Machine-learning estimates for known or invented materials (not simulated directly):

According to ML-DFT (r2SCAN), orthorhombic In12Sn3Sb [No. 25] has a plasma frequency of 7.23 eV.
At the ML-DFT (r2SCAN) level, orthorhombic Sr4MnAs3 [No. 25] shows a plasma frequency of 1.04 eV.
According to ML-DFT (r2SCAN), orthorhombic Sc3CuS [No. 63] has a plasma frequency of 2.47 eV.
According to ML-DFT (r2SCAN), La4Zn [I4/m] has a plasma frequency of 3.26 eV.
At the ML-DFT (r2SCAN) level, monoclinic La16Sc8Al3Co6Au6 [No. 6] shows a plasma frequency of 1.52 eV.
According to ML-DFT (r2SCAN), trigonal Ba4Sr4Cu2Pd3 [No. 143] has a plasma frequency of 1.68 eV.
At the ML-r2SCAN+rVV10 level, monoclinic La5Ga6 [No. 12] shows a plasma frequency of 2.03 eV.
At the ML-r2SCAN+rVV10 level, Cs3Pu3SbS8 [R-3m] shows a plasma frequency of 0.50 eV.
According to ML-DFT (r2SCAN), orthorhombic ScSrGaAg [No. 38] has a plasma frequency of 2.96 eV.
At the ML-DFT (r2SCAN) level, Mg7Ga6Ni18Pd9Au14 [P212121] shows a plasma energy in r2SCAN of 3.14 eV.
At the ML-DFT (r2SCAN) level, SrAgGa6 [P4/mmm] shows a plasma frequency of 5.30 eV.
According to ML-DFT (r2SCAN), La2AlPt3Ge4 [P-4m2] has a plasma frequency of 4.22 eV.